Machine-learning estimates, not calculations

| Crystal | Method | Remark | Work of separation [J/m²] |
|---|---|---|---|
| film of tetragonal MoSi$_2$(101) on NaCl-type InTe(111) | ML-predicted r²SCAN+rVV10 | - | 1.4 |
| film of antifluorite Na$_2$O(111) on monoclinic BiVO$_4$(110) | ML-predicted r²SCAN+rVV10 | - | 1 |
| film of monoclinic Cu$_2$SiSe$_3$(010) on tetragonal ZnGeP$_2$(110) | ML-predicted r²SCAN+rVV10 | - | 1.6 |
| film of cubic YPt$_3$(110) on tetragonal Ba$_4$Sb$_2$O(001) | ML-predicted r²SCAN+rVV10 | this method failed a lab check: work of separation | 2 |